the tetragonal CsAuCl3(100)/cubic ZnS(100) heterojunction, coincidence cell 2 was studied in ML-r²SCAN+rVV10 with HSE06 band edges, where its valence band discontinuity ΔEv (positive if higher in CsAuCl3) equals -0.12 eV. Within ML-r²SCAN+U and HSE06, CuFeTaO4F2 (Pna21) is found to have an electronic part of the relative permittivity (εel) of 4.08. Be0.9Yb0.1O1.05/Ge was studied in ML-r²SCAN with hybrid band edges (remark: a learned potential made the glass; this method failed a lab check), where its ΔEc (barrier for electrons) equals 3.76 eV. Within ML-r²SCAN+U, Mn3Ga4V6O24 (P-1) is found to have an electron band mass of 11.3 m_0. BaCd2Ti2O7 (Imm2) was studied in ML-r2SCAN, where its hole mass equals 1.96 m_0. Within ML-r²SCAN with HSE06 band edges, Mo3Si on AlGaN2(0001) (remark: this method failed a lab check) is found to have a Schottky barrier Φn of 1.60 eV. Cu2HgGeS4 (Pmn21) was studied in ML-r2SCAN, where its r2SCAN electronic dielectric constant equals 9.7. Ni–Zr–B metallic glass (62 at.% Ni, 24 at.% Zr and 14 at.% B) was studied in ML-r2SCAN (remark: a learned potential made the glass), where its formation energy equals -0.34 eV/atom. Within an ML model of a dielectric-dependent hybrid with spin–orbit coupling, a PbTiO3/BiAl0.25Sc0.75O3 heterostructure grown on SrTiO3(001) (remark: this method failed a lab check) is found to have a valence band discontinuity ΔEv (positive if higher in PbTiO3) of 0.17 eV. A germanium-on-arsenic substitution (GeAs) in CaCuAs (P63/mmc) (in the growth that favours it most) was studied in ML-r²SCAN with HSE06 band edges (remark: further charges may be stable), where its formation energy with the Fermi level at midgap equals -0.34 eV. Within ML-r²SCAN+rVV10, Re(0001)/SrF2(111) (fluorite structure) (remark: this method failed a lab check) is found to have a reversible work per unit area to separate the interface into two free surfaces of 0.55 J/m2. BaCuVTe3 (P21/m) was studied in ML-r²SCAN+rVV10, where its formation energy equals -0.92 eV/atom. SrTiN2 (P4/nmm) was studied in ML-r2SCAN, where its shear modulus equals 56 GPa. Within ML-r2SCAN, a LaBa/Al2O3 stack (remark: a learned potential made the glass; this method failed a lab check) is found to have an effective work function of the metal on the dielectric of 3.29 eV. Within ML-r2SCAN, a (10-10)-oriented ScZn3As3 surface (P63mc) is found to have a VBM depth below vacuum of 4.67 eV. a NiSc/SiO2 stack was studied in ML-r2SCAN (remark: a learned potential made the glass; this method failed a lab check), where its effective work function of the metal on the dielectric equals 3.36 eV. In0.0625Al0.4375Ga0.5N/Al0.125Ga0.875N on AlN(0001) was studied in ML-HSE06 with spin–orbit coupling (remark: this method failed a lab check), where its valence band discontinuity ΔEv (positive if higher in In0.0625Al0.4375Ga0.5N) equals -0.14 eV. Within ML-r2SCAN, LaAl4ZnB6Mo3W3 (Cmcm) is found to have a shear modulus of 133 GPa. Ca migration by the vacancy mechanism in Ca2TiO4 (P21/c) (charge: 2, path: the easiest) was studied in ML-HSE06 on a learned potential's paths, where its E_mig equals 1.24 eV. The (010) surface of Na2ZnIn3 (Cm) was studied in ML-r2SCAN, where its work function equals 3.60 eV. L12 Ni3Au was studied in ML-r²SCAN, quasi-harmonic to first order, where its r2SCAN-calculated average linear thermal expansivity at room temperature equals 13.3 ×10⁻⁶ K⁻¹. Sr3VMo2Se2O13 (Cmc21) was studied in ML-r²SCAN+U, where its predicted energy gap equals 1.54 eV. Within ML-r²SCAN with HSE06's shift, amorphous germanium titanium oxide (Ti/(Ge+Ti) = 0.06) (remark: a learned potential made the glass; this method failed a lab check) is found to have a predicted Tauc-plot optical bandgap of 4.98 eV. Within ML-r²SCAN+rVV10, I-42d MgGeAs2(001) on I41/a SrZnF4(001) (remark: this method failed a lab check) is found to have a work per unit area to separate the interface into two free surfaces of 1.01 J/m2.